# Approximate values from a learned model for possibly hypothetical materials (not simulated directly)

Task: estimate the ML model of a dielectric-dependent hybrid with spin–orbit coupling result for the KTaxNb1−xO3 (x = 0.5)/NaNbO3 interface (substrate: PbHf0.25Ti0.75O3(001)) (remark: this method failed a lab check).
Answer: band offset CBM(NaNbO3) − CBM(KTa0.5Nb0.5O3) -0.01 eV